Values estimated by a neural network for possibly hypothetical materials (not simulated directly).

ML-DFT-r2SCAN gives ScRh2Si (I4/mmm) a B0 of 197 GPa.
ML-DFT-r2SCAN predicts that CsSmMgSe3 (Cmcm) has a B0 of 23.0 GPa.